These calculated values have been blurred a little, so none is exact.

The approximate r²SCAN data give the impurity energy in bulk Si₀.₅Ge₀.₅ relative to bulk silicon for Sb_Ge or Sb_Si at the Si₀.₅Ge₀.₅/Si(110) interface (2D concentration of 1.19×10¹⁴ atoms per cm²) (remark: the alloy is an ordered stand-in) as about 0.06 eV.
Going by approximate r²SCAN+rVV10 with HSE06 band edges, the conduction band offset of the film with respect to the substrate for cubic InSb (110) covered by zircon-type HfSiO₄ (101) should be 4.49 eV.
Approximate HSE06 predicts the E(impurity at interface) − E(impurity in bulk Si) for Ga incorporated on Ge or Si sites at the boundary between the Ge layer and the underlying Si(111) (2D concentration of 1.95×10¹⁴ atoms per cm²) to be -0.62 eV.
With the approximate HSE06 functional, the segregation energy E_seg from the GaAs interior for Te in place of As at the interface of AlAs on GaAs(001) (1.56×10¹⁴ per cm²) works out to 0.05 eV.
For a P_N-Ca_Ga pair in gallium(III) nitride (remark: Ca_Ga–P_N can rearrange into a lower defect), the approximate r²SCAN binding energy Eb ((Ca_Ga-P_N)⁺¹ formed from Ca_Ga⁰ + P_N⁺¹, > 0 is attractive) is 0.2 eV.
In the case of an AlAs₁₋ₓSbₓ (x = 0.875)/InₓGa₁₋ₓSb (x = 0.125) heterostructure (substrate: GaSb(001)), the conduction band offset of the second layer with respect to the first layer from approximate HSE06 + SOC is -0.31 eV.
With approximate PBE0, the E(+1/0) - E_VBM for a Zn_In-F_O pair in bixbyite indium sesquioxide (Ia-3, No. 206) is about 0.49 eV.
